RaRuF6 (R-3m); ML-r²SCAN; gap slope with pressure -6 meV/GPa
LaTiCl6 (Immm); ML-r2SCAN+U; gap slope with pressure -48 meV/GPa
Tl5Nb2S4Cl9 (Immm); ML-r2SCAN+rVV10; gap slope with pressure -82 meV/GPa
WAl6Mg4O16 (I-43m, cubic); ML-r²SCAN; gap slope with pressure 27 meV/GPa
Cr2InBi3O9 (C2); ML-r2SCAN+U; gap slope with pressure -20 meV/GPa
CdAs2O6 (P21/c, monoclinic); ML-r²SCAN; gap slope with pressure 63 meV/GPa
Ga5AgBa7Se15 (P31c, trigonal); ML-r2SCAN+rVV10; gap slope with pressure 47 meV/GPa
Ba3MgNb32O56 (P1); ML-r²SCAN; gap slope with pressure -3 meV/GPa
SmPSe (P213); ML-r²SCAN (remark: 4f levels left out); gap slope with pressure -8 meV/GPa
Zr3Li12Na2B2S17 (C2/c, monoclinic); ML-r2SCAN+rVV10; gap slope with pressure -35 meV/GPa
Nb2Pm3N5Se2 (I4/mmm, tetragonal); ML-r²SCAN (remark: 4f levels left out); gap slope with pressure -9 meV/GPa
Al2CoCu2O6 (P21/c, monoclinic); ML-r2SCAN+U; gap slope with pressure -3 meV/GPa